Task: estimate the ML-r2SCAN with hybrid band edges result for amorphous Si0.9Mg0.1Se1.9 on SiGe3 (remark: a learned potential made the glass; this method failed a lab check).
Answer: electron barrier 1.9 eV

Task: estimate the ML-r2SCAN with hybrid band edges result for amorphous CaHfO3 on GaN (remark: a learned potential made the glass; this method failed a lab check).
Answer: electron barrier 1.8 eV